Machine-learning estimates, not calculations

Within ML-estimated DFT (r2SCAN), $\mathrm{Cr_{i}}$ diffusion in N$_{4}$Si$_{3}$ in P6$_{3}$/m (β-phase, +3 charge state) is found to have a migration barrier of 0.6 eV.
Within ML-predicted hybrid DFT (HSE06), the $\mathrm{C_{B}}$–$\mathrm{W_{B}}$ pair in cubic BN (remark: shallow levels aren't counted) is found to have a (3+/2+) defect level above the top of the valence band of 1.72 eV.
The $\mathrm{Sr_{Si}}$–$\mathrm{Zn_{Si}}$ pair in sinoite (N$_{2}$OSi$_{2}$) was studied in ML-predicted hybrid DFT (HSE06), where its pairing energy (energy released on pairing) for neutral defects equals 1.8 eV.
Within ML-hybrid DFT (HSE06), the $\mathrm{Ba_{Hf}}$–$\mathrm{P_{O}}$ pair in m-HfO$_{2}$ (remark: shallow levels aren't counted) is found to have a (-/3-) defect level above the top of the valence band of 3.42 eV.
Within surrogate hybrid DFT (HSE06), C on O's site next to interstitial C in hexagonal La2O3 in P-3m1 (remark: shallow levels aren't counted) is found to have a (8+/6+) defect level below the bottom of the conduction band of 3.62 eV.
Cd migration by the vacancy mechanism in Al2O3 in R-3c (corundum, on Al's site, paired with a vacancy of Al, charge -4) was studied in surrogate DFT (r2SCAN), where its migration barrier equals 2.49 eV.
Within ML-predicted DFT (r2SCAN), vacancy-mediated lanthanum diffusion on the silicon sublattice in CSi in P6$_{3}$mc (4H, +3 charge state) is found to have a migration barrier of 5.3 eV.
Within ML-predicted hybrid DFT (HSE06), the $\mathrm{Lu_{Ge}}$–$\mathrm{Mg_{Ge}}$ pair in hexagonal GeO$_{2}$ (remark: shallow levels aren't counted) is found to have a (-/2-) defect level above the top of the valence band of 3.83 eV.
Within surrogate hybrid DFT (HSE06), In on Mo's site next to interstitial F in 2H-MoS2 in P63/mmc (remark: shallow levels aren't counted) is found to have a (2-/3-) defect level above the top of the valence band of 0.91 eV.
Within ML-hybrid DFT (HSE06), the $\mathrm{Al_{Ga}}$–$\mathrm{Te_{O}}$ pair in InGaZnO$_{4}$ (indium gallium zinc oxide) in P2/m (compositionally ordered alloy) (remark: shallow levels aren't counted) is found to have a (2+/0) defect level below the bottom of the conduction band of 1.76 eV.
Within ML-predicted hybrid DFT (HSE06), the $\mathrm{Zr_{Ga}}$–$\mathrm{Li_{i}}$ pair in β-Ga$_{2}$O$_{3}$ in C2/m is found to have a pairing energy (energy released on pairing) for E$_{F}$ at the CBM of -0.39 eV.
Within estimated hybrid DFT (HSE06), the $\mathrm{La_{Zr}}$–$\mathrm{W_{Zr}}$ pair in monoclinic O$_{2}$Zr in P2$_{1}$/c is found to have a pairing energy (energy released on pairing) for $\mathrm{La_{Zr}}^{-}$ + $\mathrm{W_{Zr}}^{+}$ ⇌ ($\mathrm{La_{Zr}}$–$\mathrm{W_{Zr}}$)$^{0}$ of 0.42 eV.
Within estimated hybrid DFT (HSE06), $\mathrm{Na_{i}}$ diffusion in Y$_{2}$O$_{3}$ (yttrium oxide) in Ia$\bar{3}$ (bixbyite, +1 charge state) is found to have a migration barrier of 1.38 eV.
Vacancy-mediated silicon diffusion on the cadmium sublattice in CdTe (cadmium telluride) in F$\bar{4}$3m (zinc-blende, neutral) was studied in surrogate hybrid DFT (HSE06), where its migration barrier equals 1.81 eV.
Within surrogate hybrid DFT (HSE06), the $\mathrm{Ag_{Al}}$–$\mathrm{Fe_{i}}$ pair in wurtzite AlN in P6$_{3}$mc is found to have a pairing energy (energy released on pairing) for $\mathrm{Ag_{Al}}^{-}$ + $\mathrm{Fe_{i}}^{+}$ ⇌ ($\mathrm{Ag_{Al}}$–$\mathrm{Fe_{i}}$)$^{0}$ of 2.11 eV.
The $\mathrm{Mn_{Mg}}$–$\mathrm{Sr_{Mg}}$ pair in rock-salt MgO was studied in ML-estimated hybrid DFT (HSE06), where its pairing energy (energy released on pairing) for $\mathrm{Mn_{Mg}}^{-}$ + $\mathrm{Sr_{Mg}}^{0}$ ⇌ ($\mathrm{Mn_{Mg}}$–$\mathrm{Sr_{Mg}}$)$^{-}$ equals 0.24 eV.
Within ML-hybrid DFT (HSE06), the $\mathrm{C_{i}}$–$\mathrm{Li_{i}}$ pair in zinc-blende AsGa is found to have a pairing energy (energy released on pairing) for $\mathrm{C_{i}}^{-}$ + $\mathrm{Li_{i}}^{+}$ ⇌ ($\mathrm{C_{i}}$–$\mathrm{Li_{i}}$)$^{0}$ of 0.81 eV.
A vacancy of Si next to interstitial Cu in alpha-quartz SiO2 in P3221 was studied in ML-estimated hybrid DFT (HSE06) (remark: shallow levels aren't counted), where its (0/-) defect level above the top of the valence band equals 3.44 eV.
Within ML-estimated DFT (r2SCAN), $\mathrm{As_{i}}$ diffusion in Si in Fd$\bar{3}$m (diamond-cubic, +3 charge state) is found to have a migration barrier of 1.39 eV.
Within surrogate hybrid DFT (HSE06), the $\mathrm{Hf_{In}}$–$\mathrm{Se_{As}}$ pair in CuAu-I ordered As$_{2}$GaIn (compositionally ordered alloy) is found to have a pairing energy (energy released on pairing) for $\mathrm{Hf_{In}}^{+}$ + $\mathrm{Se_{As}}^{+}$ + 2 e⁻ ⇌ ($\mathrm{Hf_{In}}$–$\mathrm{Se_{As}}$)$^{0}$ of -0.33 eV.
The $\mathrm{Fe_{Ga}}$–$\mathrm{O_{P}}$ pair in cubic GaP was studied in surrogate hybrid DFT (HSE06) (remark: shallow levels aren't counted), where its (+/0) defect level above the top of the valence band equals 0.14 eV.
Vacancy-mediated carbon diffusion on the zinc sublattice in ZnSe (zinc selenide) in F$\bar{4}$3m (zinc-blende, neutral) was studied in surrogate DFT (r2SCAN), where its migration barrier equals 2.33 eV.
The $\mathrm{Be_{In}}$–$\mathrm{Zr_{In}}$ pair in c-In$_{2}$O$_{3}$ was studied in ML-hybrid DFT (HSE06), where its pairing energy (energy released on pairing) for $\mathrm{Be_{In}}^{0}$ + $\mathrm{Zr_{In}}^{+}$ ⇌ ($\mathrm{Be_{In}}$–$\mathrm{Zr_{In}}$)$^{+}$ equals 0.2 eV.
N on Ge's site next to O on Ge's site in diamond-cubic Ge in Fd-3m was studied in ML-estimated hybrid DFT (HSE06), where its pairing energy (energy released on pairing) for $\mathrm{N_{Ge}}^{0}$ + $\mathrm{O_{Ge}}^{+}$ ⇌ ($\mathrm{N_{Ge}}$–$\mathrm{O_{Ge}}$)$^{+}$ equals 2.5 eV.